Formula, Symmetry, System, Method, Remark, Result
"Cd0.125Zn0.875Te/Cd0.5Zn0.5Se heterostructure, strained to InP (001)", -, -, ML-HSE06 + spin-orbit coupling, this method failed a lab check, VBO (Zn0.875Cd0.125Te relative to Zn0.5Cd0.5Se) 1.04 eV
amorphous Ge49As21Se30, -, -, ML-r2SCAN with HSE06's shift, a learned potential made the glass; this method failed a lab check, estimated E_Tauc 0.59 eV
amorphous Si0.7Lu0.3O1.13N0.48 deposited on GaN, -, -, ML-r2SCAN with hybrid band edges, a learned potential made the glass; this method failed a lab check, CBO (Si0.7Lu0.3O1.13N0.48 relative to GaN) 2.70 eV
monoclinic V3O13P3, No. 11, "single V ↔ P site swap, charge: 0", ML-r2SCAN+U, -, E_f (close antisite pair) 1.70 eV
orthorhombic CaB4S7, No. 31, -, ML-r2SCAN+rVV10, -, bulk modulus B 71 GPa
Co3AuN4, I-42m, -, ML-r²SCAN, -, ħω_p 2.87 eV
amorphous B52Al41Zn7 oxide, -, -, ML-r2SCAN+rVV10, a learned potential made the glass, material density 2.63 g/cc
NbO on a c-BN (001) substrate, -, -, ML-r2SCAN with HSE06 band edges, this method failed a lab check, electron injection barrier 4.03 eV
Ni16In7SbO32, C2, -, ML-r²SCAN, -, bulk modulus B 179 GPa
crystalline Ir3Os on amorphous ZrO2, -, -, ML-r²SCAN, a learned potential made the glass, unrelaxed W_sep 1.59 J/m^2
rhombohedral GaRh3Tb2, No. 166, -, ML-r²SCAN, -, bulk modulus B 147 GPa
amorphous Ge31W22Te27Se20, -, -, ML-r2SCAN+rVV10, a learned potential made the glass, E-modulus 42.1 GPa